Estimates for ideal, clean interfaces

At the ML-predicted r²SCAN+rVV10 level, Hf2Ge(211) (I4/mcm)/HfSiO4(101) (I41/amd) (remark: this method failed a lab check: work of separation) shows a separation work of 1.74 J/m^2.
At the ML-predicted r²SCAN+rVV10 level, Sr3As4(110) (Fdd2)/CrN(100) (Fm-3m) shows a separation work of 1.04 J/m^2.
According to ML-predicted r²SCAN+rVV10, Cmcm ZrSi(010) on Fm-3m K2Pt(111) (remark: this method failed a lab check: work of separation) has a separation work of 0.51 J/m^2.
At the ML-predicted r²SCAN+rVV10 level, LuIr2(111) (Fd-3m)/FeSn(10-10) (P6/mmm) shows a separation work of 3.33 J/m^2.
At the ML-predicted r²SCAN+rVV10 level, Mo(110) bonded to Al-terminated Nb2AlC(0001) (remark: this method has passed no lab check, and failed one on pairs that react) shows an ideal work of separation (W_sep) of 4.36 J/m^2.
At the ML-predicted r²SCAN+rVV10 level, Nb(110) (Im-3m)/Zr(0001) (P63/mmc) shows a separation work of 4.01 J/m^2.
According to ML-predicted r²SCAN+rVV10, R-3m Y2C(0001) on Pm-3n Nb3Au(100) has a separation work of 2.89 J/m^2.
At the ML-predicted r²SCAN+rVV10 level, La10Si8O3(10-10) (P6/mmm)/MoSi2(001) (I4/mmm) shows a separation work of 2.3 J/m^2.